Estimates for ideal, clean interfaces

surrogate r2SCAN+rVV10 run on K(110) on B-ended MoB2(0001) (rhombohedral MoB2 structure) (remark: this method has passed no lab check, and failed one on pairs that react) finished: work of separation = 1.67 J/m^2
surrogate r2SCAN+rVV10 run on YIr2(110) [Fd-3m] with a PtSi(011) [Pnma] overlayer finished: work of separation = 3.91 J/m^2
surrogate r2SCAN+rVV10 run on AgAlTe2(101) [I-42d] with a PtS2(0001) [P-3m1] overlayer finished: work of separation = 0.26 J/m^2
surrogate r2SCAN+rVV10 run on TaAs2(10-1) [C2/m] with a TmIn3(110) [Pm-3m] overlayer finished: work of separation = 1.68 J/m^2
surrogate r2SCAN+rVV10 run on VTc(100) [Pm-3m] with a MnPd(001) [P4/mmm] overlayer finished: work of separation = 4.78 J/m^2
surrogate r2SCAN+rVV10 run on Pbam Ru5Si3(100) on Fm-3m Rh(111) finished: work of separation = 4.62 J/m^2
surrogate r2SCAN+rVV10 run on CuRhO2(10-14) [R-3m] with a Ca3AsN(100) [Pnma] overlayer finished: work of separation = 2.25 J/m^2
surrogate r2SCAN+rVV10 run on ThNiSn(100) [F-43m] with a BP(100) [F-43m] overlayer finished: work of separation = 2.85 J/m^2
surrogate r2SCAN+rVV10 run on Bi2TeO6(110) [Cmce] with a Pt(100) [Fm-3m] overlayer (remark: this method failed a lab check: work of separation) finished: work of separation = 1.92 J/m^2
surrogate r2SCAN+rVV10 run on PbTe(100) [Fm-3m] with a BeO2H2(001) [P2_12_12_1] overlayer finished: work of separation = 0.4 J/m^2
surrogate r2SCAN+rVV10 run on TbNiSb(110) [F-43m] with an ErSb(100) [Fm-3m] overlayer (remark: this method failed a lab check: work of separation) finished: work of separation = 1.53 J/m^2
surrogate r2SCAN+rVV10 run on Cs2TeCl6(100) [Fm-3m] with a FeS2(100) [Pa-3] overlayer finished: work of separation = 0.24 J/m^2
surrogate r2SCAN+rVV10 run on TiN(001) on a MgB-terminated MgB2(10−14) (aluminium diboride type) substrate (remark: this method has passed no lab check, and failed one on pairs that react) finished: work of separation = 1.56 J/m^2
surrogate r2SCAN+rVV10 run on Im-3m Na(110) on P63/mcm Y5Si3(10-10) finished: work of separation = 1 J/m^2
surrogate r2SCAN+rVV10 run on LaCrO3(110) [Pnma] with a MoN(11-20) [P6_3mc] overlayer (remark: this method failed a lab check: work of separation) finished: work of separation = 2.48 J/m^2
surrogate r2SCAN+rVV10 run on Pmmn CuTe(001) on R-3m MgCN2(11-20) (remark: this method failed a lab check: work of separation) finished: work of separation = 0.27 J/m^2
surrogate r2SCAN+rVV10 run on Sb2TeSe2(0001) [R3m] with a CdS(0001)A [P6_3mc] overlayer finished: work of separation = 0.21 J/m^2
surrogate r2SCAN+rVV10 run on P6/mmm HfB2(0001) on P42/mnm MgF2(101) (remark: this method failed a lab check: work of separation) finished: work of separation = 1.5 J/m^2
surrogate r2SCAN+rVV10 run on Na2S(110) [Fm-3m] with a HfS2(0001) [P-3m1] overlayer finished: work of separation = 0.32 J/m^2
surrogate r2SCAN+rVV10 run on ZrIr3(100) [Pm-3m] with a ThN(100) [Fm-3m] overlayer finished: work of separation = 4.04 J/m^2
surrogate r2SCAN+rVV10 run on BaTiO3(11-20) [R3m] with a Ca2SnO4(101) [Pbam] overlayer finished: work of separation = 1.09 J/m^2
surrogate r2SCAN+rVV10 run on LaB6(111) [Pm-3m] with a Lu(0001) [P6_3/mmc] overlayer finished: work of separation = 2.7 J/m^2
surrogate r2SCAN+rVV10 run on TcP3(100) [Pnma] with a Ti3O(10-10) [P-31c] overlayer (remark: this method failed a lab check: work of separation) finished: work of separation = 3.39 J/m^2
surrogate r2SCAN+rVV10 run on Fm-3m TiC(100) on I4/mmm TaNi2(110) finished: work of separation = 3.44 J/m^2